Rough figures, taken from calculations and perturbed at random.

The work of separation that approximate r2SCAN+rVV10 assigns to P63/mmc Cr2AlC(0001) on I23 Bi12SiO20(100) (remark: this method failed a lab check: work of separation) is about 2.50 J/m².
For a film of SrHg(111) (Pm3̄m) on Pt₂B(0001) (P6₃/mmc), approximate r2SCAN+rVV10 gives the work of separation as about 2.55 J/m².
We report the approximate r2SCAN+rVV10 work of separation for TiAl(101) deposited on SrO-terminated SrTiO₃(001) (remark: the interface didn't stay intact; this method failed a lab check: a work of adhesion's change between two substrates) as 1.32 J/m².
For a film of Cu₂ZnSiS₄(010) (Pmn2₁) on AuI(001) (P4₂/ncm), the work of separation at the approximate r2SCAN+rVV10 level of theory is about 0.17 J/m².
